# Surrogate-model predictions for possibly hypothetical materials

ML-DFT-r2SCAN predicts that Na2SrSnS4 [I-42m, #121] has a polaron mass for holes of 2.1 m_e.
ML-DFT-r2SCAN gives MgScNb4Ni4Rh [Pmmm] an elastic stiffness constant C12 of 126 GPa.
ML-DFT-HSE06 predicts that LuMgTl5O10 [P21/c] has a predicted band-gap energy (incl. SOC) of 1.1 eV.
ML-r2SCAN+U and HSE06 gives Ca2MgV3Cr2O12 [I41md, #109] a longitudinal piezoelectric e constant maximised over direction of 1.1 C/m2.
ML-DFT-r2SCAN predicts that CaHgF4 [I4/mcm, #140] has a largest phonon band gap of 0 cm^-1.
ML-DFT-r2SCAN gives Pt2Mg3Cu2 [C2/m, #12] a compressional wave velocity of 4.2 km s⁻¹.
ML-r2SCAN shifted to the HSE06 gap gives FrRb5Zn2O5 [Cm] a predicted absorption onset relative to the band gap of 0.15 eV.
ML-r2SCAN+U+rVV10 gives CsNa2RhCl8 [P2/m] an electron effective mass m_n* (density of states) of 10 m_e.
ML-DFT-r2SCAN gives Hf4Zr2CuNi7Ge8 [Immm, #71] a color coordinate L* of 75.
ML-r2SCAN+rVV10 and r2SCAN predicts that CrSiTe3 [R-3, #148] has an effective longitudinal optical phonon frequency of 26 meV.
ML-DFT-r2SCAN gives Mn3Cr3Si4Ru [Pmc21] an elastic stiffness constant C11 of 269 GPa.
ML-r2SCAN+rVV10 gives ordered Mg0.25Hg0.75S(100) surface [P-43m, #215] (from the bulk band edges) an electron affinity (EA) of 5.1 eV.
ML-DFT-HSE06 predicts that AgIn5S8 [F-43m, #216] has a refractive index of 2.6.
ML-DD-RSH-CAM gives the Ga(B) defect in CsBe3BH10 [P42/nmc, #137] (remark: further charges may be stable) a charge-state transition level (0/-) under the CBM of 1.1 eV.
ML-r2SCAN+rVV10 shifted to the HSE06 gap gives Cs2Hg3Zr2S8 [P-1, #2] a long-wavelength Δn of 0.18.
ML-DFT-r2SCAN gives SrNdAlGeO6 [R3, #146] an average phonon frequency ⟨ω⟩ of 370 cm^-1.
ML-DFT-r2SCAN gives Ca2AlGeSi2O9F [P1] (at 300 K) a heat capacity at constant volume (C_v) of 2.5 MJ/(m³ K).
ML-r2SCAN+rVV10 and r2SCAN predicts that OsCl4 [Cmmm, #65] has a highest longitudinal-optic (LO) polar mode frequency of 387 cm^-1.
ML-r2SCAN+rVV10 shifted to the HSE06 gap gives Ag8SnTe6 [Pmn21] a n_∞ of 3.3.
ML-DFT-r2SCAN gives IrS2Zn6 [P-3m1, #164] an α_s (opaque sample) of 56 %.
ML-r2SCAN+U shifted to the HSE06 gap gives Zn3Fe2Al4Te12 [C2/m, #12] an index of refraction n for 589 nm light of 3.3.
ML-DFT-HSE06 gives LaTa2NbSb2O14 [Pnma, #62] a predicted direct gap E_g,dir with spin-orbit coupling included of 4.2 eV.
ML-r2SCAN shifted to the HSE06 gap gives PuAsO6 [P-1, #2] a predicted absorption onset relative to the band gap of 0.11 eV.
ML-r2SCAN+rVV10 predicts that Ti2MoAs5 [C2/m, #12] has an elastic stiffness constant C12 of 69 GPa.